# Learned estimates of DFT results for materials that may not exist (not calculations)

[ML-r²SCAN+rVV10] amorphous Al₀.₅₈Zr₀.₃₁Si₀.₁₁O₁.₇₁ (remark: a learned potential made the glass): formation energy = -3.3 eV/atom
[ML-DFT (r2SCAN)] amorphous Ni₀.₄₉P₀.₄₂Fe₀.₀₉ (remark: a learned potential made the glass): formation energy = -0.3 eV/atom
[ML-r²SCAN+rVV10] amorphous La54Fe46 oxynitride with 75% N (remark: a learned potential made the glass): formation energy = -1.5 eV/atom
[ML-r²SCAN+rVV10] amorphous Sn₀.₈₁In₀.₁Hf₀.₀₉O₁.₉₅ (remark: a learned potential made the glass): formation energy = -1.9 eV/atom
[ML-r²SCAN+rVV10] amorphous Cu35Sn33In19Si13 oxide (remark: a learned potential made the glass): formation energy = -1.8 eV/atom
[ML-r²SCAN+rVV10] amorphous Al52Na40Si8 oxide (remark: a learned potential made the glass): formation energy = -2.9 eV/atom
[ML-r²SCAN+rVV10] amorphous P45K29Si14Al12 oxide (remark: a learned potential made the glass): formation energy = -2.6 eV/atom
[ML-r²SCAN+rVV10] amorphous Si₀.₅₉Zn₀.₄₁O₁.₅₉ (remark: a learned potential made the glass): formation energy = -2.5 eV/atom